Estimates, from a fitted model

Columns: ML-estimated bandgap [eV]; ML-estimated formation enthalpy [eV atom⁻¹]; ML-estimated incompressibility [GPa]; ML-estimated Debye θ [K]
ZrFeS4: 1.08 -1.13 48.3 310
Gd₂OCl₄: 5.58 -2.96 51 240
NaGeP [P6₃mc, #186]: 1.22 -0.37 43.5 360
GaBiSO6 [P312]: 4.09 -1.62 120 400
SmH₂NO₅: 4.60 -1.57 54 350
Cd₃(SeI)₂: 2.40 -0.69 24.1 140
Dy₉CdIn₅Te₄Se₁₈: 1.51 -1.44 51 200
Cs₂SCl₆: 2.74 -1.24 13.3 150
Tl₀.₁Na₁.₉Ge₂Se₅: 2.33 -0.67 19.7 170
K6V0.83Nb3.17S25: 1.74 -0.88 19.0 220
Ba₅CaTe₃O₁₅: 4.00 -2.46 91 360
PrBiSe2Br2: 1.44 -1.34 32.3 160
In4C3: 0.86 0.56 98 310
Zn₀.₅₅S₀.₈₄Ga₀.₁₆P₀.₄₅: 2.18 -0.70 59 330
NaGaBr₄: 4.62 -1.33 11.8 130
Mg0.98Ba0.02Te6O13: 3.82 -1.32 48.9 280
BaGd₂ZnSe₅: 2.03 -1.90 55 220
Ag7As3S11: 1.79 -0.13 40.7 190
CuBi₀.₂₇Ga₀.₇₃Te₁.₈₉Se₀.₁₁: 0.78 -0.32 43.1 200
ErP4AgO12: 5.43 -2.54 62 400
ZnLaClO₂: 4.40 -2.80 90 340
Zn₂NP₃O₁₂ [P6₃/m, #176]: 5.18 -1.95 51 410
LiAsO₂: 4.37 -1.82 33.7 340
Ba₂SmAg₅S₆: 1.91 -1.21 54 220
RbMgSbSe₃ [P2₁/c, #14]: 1.78 -0.98 20.2 170
In₀.₆Ho₂.₄CuGeS₇: 2.30 -1.43 70 290
CrTlTe2: 0.08 -0.38 36.9 160
Hf₂SN₂: 3.14 -1.99 179 410
RbLiIn2S4: 3.17 -1.12 32.2 230
LiCu₃YbTe₄ [P4̄3m, #215]: 0.77 -0.68 44.1 180
Rb₂NaCeBr₆: 3.19 -2.11 16.2 150
La₀.₃₉Y₀.₆₁H₃: 2.28 -0.62 74 460